formula  symmetry  functional  remark  result
W$_{32}$Ni$_{23}$B$_{14}$P$_{31}$ glass (at.%)  -  ML-DFT-r2SCAN  a learned potential made the glass; the modulus is about 15% above a fully relaxed glass's  Young's modulus 175 GPa
P4/mmm FePt(101)/Fm$\bar{3}$m ZrO$_{2}$(111) stack  -  ML-r2SCAN+rVV10 with HSE06 band edges  this method failed a lab check  electron barrier 1.5 eV
(0001)-oriented Pt$_{7}$Cu$_{7}$Y$_{7}$La$_{2}$ surface  R$\bar{3}$m, no. 166  ML-DFT-r2SCAN  -  work function 2.7 eV
C2/c BiVO$_{4}$(010) on P6$_{3}$/mmc SrIn$_{2}$P$_{2}$(0001)  -  ML-r2SCAN+rVV10 with HSE06 band edges  -  valence offset (film less substrate) -2.5 eV